{"compound": "Ca4La3YAg4Se12", "space_group": "Pnma", "method": "ML-HSEsol", "remark": "without LO-TO splitting", "top optical phonon [cm-1]": 235}